Estimated by a model fitted to DFT

ML-predicted HSE06 gives a complex of Zn on the Zr site and Zn replacing a Zr atom in monoclinic ZrO2 (P21/c) (remark: shallow levels aren't counted) a +1/0 thermodynamic level (from VBM) of 0.35 eV.
ML-HSE06 predicts that interstitial Cu and Be at an interstitial site side by side in wurtzite GaN has a binding energy in the neutral charge state of 2.02 eV.
surrogate r2SCAN gives Se_i [0] in monoclinic HfO2 a migration energy of 1.99 eV.
ML-estimated HSE06 predicts that the Cr_i-K_i pair in θ-Al2O3 has an energy released by the reaction Cr_i(+2) + K_i(+1) → Cr_i–K_i(+3) of -0.81 eV.